Surrogate-model predictions

With ML-estimated r2SCAN+rVV10, we obtain for MoP (0001) (P-6m2) on MoSe2 (0001) (P6_3/mmc) (remark: this method failed a lab check: work of separation) a W_sep of 2.1 J m-2.